Surrogate-model predictions

| compound | functional | remark | work of separation [J/m²] |
|---|---|---|---|
| cobalt (0001) (P6<sub>3</sub>/mmc)/zinc sulfide (0001)A (P6<sub>3</sub>mc) junction | ML-predicted r2SCAN+rVV10 | this method failed a lab check: work of separation | 1.5 |
| Fm-3m Pd(111) on R-3m RbLaO2(0001) | ML-predicted r2SCAN+rVV10 | this method failed a lab check: work of separation | 0.6 |
| antimony (0001)/dimolybdenum carbide (110) (ζ-Fe2N structure) interface | ML-predicted r2SCAN+rVV10 | this method has passed no lab check, and failed one on pairs that react | 2.2 |
| lithium (110) (Im-3m)/hafnium diboride (10-11) (P6/mmm) junction | ML-predicted r2SCAN+rVV10 | - | 2.2 |
| P4/mbm Nb3B2(100) on P213 PtAl(111) | ML-predicted r2SCAN+rVV10 | - | 4.5 |
| Im-3m Mo(111) on P42/mnm CoGa3(111) | ML-predicted r2SCAN+rVV10 | - | 3.9 |
| Fd-3m LaRh2(110) on I-42d CuInTe2(110) | ML-predicted r2SCAN+rVV10 | this method failed a lab check: work of separation | 2 |
| CuAu (101)/zinc oxide (11−20) (wurtzite structure) interface | ML-predicted r2SCAN+rVV10 | this method failed a lab check: a work of adhesion's change between two substrates | 1.2 |
| CuZn (110)/lanthanum oxyorthosilicate (−101) (X1 oxyorthosilicate structure) interface | ML-predicted r2SCAN+rVV10 | this method failed a lab check: a work of adhesion's change between two substrates | 0.9 |
| Cmcm Zr3AlN(001) on I4/mcm Nb5Ge3(211) | ML-predicted r2SCAN+rVV10 | - | 3.2 |
| Fm-3m PtSn2(110) on C2/c BiO2(11-1) | ML-predicted r2SCAN+rVV10 | this method failed a lab check: work of separation | 1.6 |
| NbAu<sub>2</sub> (10-10) (P6/mmm)/magnesium (10-10) (P6<sub>3</sub>/mmc) junction | ML-predicted r2SCAN+rVV10 | - | 2.7 |
| yttrium phosphate (110) (I4<sub>1</sub>/amd)/terbium phosphate (110) (I4<sub>1</sub>/amd) junction | ML-predicted r2SCAN+rVV10 | - | 1.3 |
| P63mc Ru7B3(0001) on Fm-3m Ag(111) | ML-predicted r2SCAN+rVV10 | - | 3 |
| P-43m Cu3TaTe4(100) on Fm-3m MgO(100) | ML-predicted r2SCAN+rVV10 | - | 0.6 |
| V<sub>3</sub>B<sub>4</sub> (110) (Immm)/terbium arsenide (100) (Fm-3m) junction | ML-predicted r2SCAN+rVV10 | - | 2.1 |
| P63/mmc NbSe2(0001) on Fm-3m Cs2SnCl6(111) | ML-predicted r2SCAN+rVV10 | this method failed a lab check: work of separation | 0.3 |
| thallium (0001)/hafnium carbide (001) (rock salt structure) interface | ML-predicted r2SCAN+rVV10 | this method has passed no lab check, and failed one on pairs that react | 1.2 |
| iridium (001)/barium sulfate (100) (baryte structure) interface | ML-predicted r2SCAN+rVV10 | this method failed a lab check: a work of adhesion's change between two substrates | 0.7 |
| nickel(II) sulfide (11-20) (R3m)/platinum monogermanide (001) (Pnma) junction | ML-predicted r2SCAN+rVV10 | - | 1.5 |
| YRh<sub>2</sub> (100) (Fd-3m)/tungsten disulfide (0001) (P6<sub>3</sub>/mmc) junction | ML-predicted r2SCAN+rVV10 | this method failed a lab check: work of separation | 1.3 |
| iridium (111)/Al<sub>2</sub>SiO<sub>5</sub> (101) (andalusite structure) interface | ML-predicted r2SCAN+rVV10 | this method failed a lab check: a work of adhesion's change between two substrates | 0.9 |
| SrPd<sub>5</sub> (10-10) (P6/mmm)/tin selenide (010) (Cmcm) junction | ML-predicted r2SCAN+rVV10 | this method failed a lab check: work of separation | 1.8 |
| tin (101) (I4<sub>1</sub>/amd)/xenon difluoride (101) (I4/mmm) junction | ML-predicted r2SCAN+rVV10 | this method failed a lab check: work of separation | 1.8 |